SrMn3I8 [R-3m], at 300 K / ML-r2SCAN+U+rVV10 / lattice thermal diffusivity α_L: 0.9 mm²/s
Sc2Pt2O7 [Fd-3m], at 300 K / ML-r2SCAN meta-GGA / lattice thermal diffusivity α_L: 6 mm²/s
Cu3V(NaO3)3 [R-3], at 300 K / ML-r2SCAN+U / lattice thermal diffusivity α_L: 0.8 mm²/s
TiNi2InO6 [Cm], at 300 K / ML-r2SCAN+U / lattice thermal diffusivity α_L: 2.2 mm²/s
Ca2MgHgS4 [P2_1], at 300 K / ML-r2SCAN meta-GGA / lattice thermal diffusivity α_L: 0.7 mm²/s
InTeF [P6_3mc], at 300 K / ML-r2SCAN+rVV10 / lattice thermal diffusivity α_L: 1.5 mm²/s
CoTi2GeO6 [R3], at 300 K / ML-r2SCAN+U / lattice thermal diffusivity α_L: 1.0 mm²/s
ordered Mg0.5Zn0.5S [P3m1], at 300 K / ML-r2SCAN meta-GGA / lattice thermal diffusivity α_L: 10 mm²/s
NiMo2O7 [P2/c], at 300 K / ML-r2SCAN+U / lattice thermal diffusivity α_L: 1.7 mm²/s
zinc silicon arsenide (ZnSiAs2) [I-42d], at 300 K / ML-r2SCAN+rVV10 / lattice thermal diffusivity α_L: 13 mm²/s
Ra3Zn3Cr2W4O24 [P-1], at 300 K / ML-r2SCAN meta-GGA / lattice thermal diffusivity α_L: 0.5 mm²/s
RbYbSe2 [P6_3/mmc], at 300 K / ML-r2SCAN+rVV10 / lattice thermal diffusivity α_L: 2.7 mm²/s
Zn2AsN3 [Imm2], at 300 K / ML-r2SCAN meta-GGA / lattice thermal diffusivity α_L: 18 mm²/s
InLu3S6 [P2_1/m], at 300 K / ML-r2SCAN meta-GGA / lattice thermal diffusivity α_L: 1.1 mm²/s
Y2CoPtO6 [P2_1/c], at 300 K / ML-r2SCAN+U / lattice thermal diffusivity α_L: 2.0 mm²/s
BiTeSe [I4mm], at 300 K / ML-r2SCAN+rVV10 / lattice thermal diffusivity α_L: 0.9 mm²/s